Values estimated by a neural network for possibly hypothetical materials:

We ran ML-r2SCAN+rVV10 on Cc Ga2Se3(010) with a Fm-3m ZrO2(111) overlayer (remark: this method failed a lab check) and found that its separation work is 0.70 J/m^2.

When Pbca HfO2(010) with a Cmcm NiB(111) overlayer, lattice match 3 is calculated with ML-r2SCAN+rVV10 (remark: this method failed a lab check), the separation work is 1.74 J/m^2.

We ran ML-r2SCAN+rVV10 on P63/mmc Lu(10-10) with a P42/mnm MgF2(101) overlayer (remark: this method failed a lab check) and found that its separation work is 1.42 J/m^2.

When Pnma NiSi(001) with an I-42m NiSi3P4(102) overlayer is calculated with ML-r2SCAN+rVV10 (remark: this method failed a lab check), the separation work is 2.12 J/m^2.

When Fd-3m C(110) with a P-4m2 InGaAs2(100) [zincblende (110)] overlayer is calculated with ML-r2SCAN+rVV10 (remark: this method failed a lab check), the separation work is 2.53 J/m^2.

We ran ML-r2SCAN+rVV10 on P63/mmc CuScO2(11-20) with a P21/c As2Se3(010) overlayer (remark: this method failed a lab check) and found that its separation work is 0.53 J/m^2.

When P63/mmc MoSe2(0001) with an I41/amd YSi2(101) overlayer is calculated with ML-r2SCAN+rVV10 (remark: this method failed a lab check), the separation work is 0.61 J/m^2.

We ran ML-r2SCAN+rVV10 on P-421m BaS3(001) on R-3m NaN3(01-12) (remark: this method failed a lab check) and found that its separation work is 0.25 J/m^2.

When Pnma Ir2Si(001) with a P213 CoSi(100) overlayer is calculated with ML-r2SCAN+rVV10 (remark: this method failed a lab check), the separation work is 3.84 J/m^2.

When I-42d CuInTe2(103) on P-3m1 HfS2(0001) is calculated with ML-r2SCAN+rVV10 (remark: this method failed a lab check), the separation work is 0.18 J/m^2.

When Fm-3m CaO(100) with a Pm-3m YZn(110) overlayer, lattice match 2 is calculated with ML-r2SCAN+rVV10 (remark: this method failed a lab check), the separation work is 0.90 J/m^2.

When Immm Ta3B4(001) with a Pnma YF3(010) overlayer is calculated with ML-r2SCAN+rVV10 (remark: this method failed a lab check), the separation work is 1.13 J/m^2.